Approximate values: calculated results with some random noise added.

Evaluating the interfacial work of separation for MgCu2(110) grown on NbSe3(001) with approximate r2SCAN+rVV10 gives about 2.08 J m-2.
For interstitial Co (Co(i)) diffusion in orthorhombic yttrium fluoride (Pnma, +3 charge state) (remark: At the highest saddle the closed shell isn't the lowest electronic state; If the spin changes on the way, to 4 unpaired electrons, the barrier in r2SCAN could be as low as 2.11 eV; If the spin changes on the way, to 4 unpaired electrons, the barrier in HSE06 could be as low as 1.87 eV; If the spin changes on the way, to 2 unpaired electrons, the barrier in r2SCAN in the smaller cell could be as low as 2.62 eV), we find the approximate r²SCAN upper limit of the migration energy for three-dimensional diffusion to be about 3.82 eV.
For the change in the band discontinuities ΔEv and ΔEc (In0.25Ga0.75N minus GaN) for B substituting for Ga or In at the In0.25Ga0.75N/GaN(0001) interface (0.71×10¹⁴/cm²), the approximate r²SCAN value is 0.1 eV.
This section concerns the N(i)–N(i) complex in monoclinic hafnium oxide (P2_1/c), whose (4+/2+) thermodynamic transition level above the valence band edge in approximate PBE0 is about 1.74 eV.
